Machine-learning estimates for possibly hypothetical materials

At the ML-r2SCAN meta-GGA level, Y4MgNb3 (space group P4/mmm, no. 123) shows a real dielectric function ε1(633 nm) of -3.
At the ML-r2SCAN meta-GGA level, ScIn16Cu2Ag6Au10 (space group Pm, no. 6) shows a real dielectric function ε1(633 nm) of -22.
According to ML-r2SCAN meta-GGA, Na2GaCu2 (space group Immm, no. 71) has a real dielectric function ε1(633 nm) of -10.
According to ML-r2SCAN meta-GGA, Mg6Cu5Ga (space group Immm, no. 71) has a real dielectric function ε1(633 nm) of -28.
According to ML-r2SCAN meta-GGA, Hf3Pd4Ge2As2 (space group Cm) has a real dielectric function ε1(633 nm) of 10.
At the ML-r2SCAN meta-GGA level, La2B3In2 (space group Cmcm) shows a real dielectric function ε1(633 nm) of -1.
At the ML-r2SCAN+rVV10 level, Ba13Bi10Sb4Pt2 (space group R3m, no. 160) shows a real dielectric function ε1(633 nm) of 9.
At the ML-r2SCAN meta-GGA level, MnNi3Ga (space group Amm2, no. 38) shows a real dielectric function ε1(633 nm) of -4.
At the ML-r2SCAN meta-GGA level, Sr2Sc2Ga4AgAu7 (space group P1, no. 1) shows a real dielectric function ε1(633 nm) of -5.
According to ML-r2SCAN meta-GGA, Ti10Nb8NiIr (space group C2/m, no. 12) has a real dielectric function ε1(633 nm) of -6.
According to ML-r2SCAN meta-GGA, In4AlBi (space group P4/mmm, no. 123) has a real dielectric function ε1(633 nm) of -39.
According to ML-r2SCAN meta-GGA, TaCo4Be3 (space group P4/mmm, no. 123) has a real dielectric function ε1(633 nm) of 8.
At the ML-r2SCAN meta-GGA level, Sc4Ni4Ge7 (space group I4/mmm) shows a real dielectric function ε1(633 nm) of 3.
At the ML-r2SCAN meta-GGA level, Zn2Cd2Sn (space group P4/mbm, no. 127) shows a real dielectric function ε1(633 nm) of -39.
At the ML-r2SCAN meta-GGA level, Ca2Ta8Ni10NO29 (space group Pm) shows a real dielectric function ε1(633 nm) of 6.
At the ML-r2SCAN meta-GGA level, Ti6Be3In2Pt7Rh2 (space group P-3m1, no. 164) shows a real dielectric function ε1(633 nm) of 5.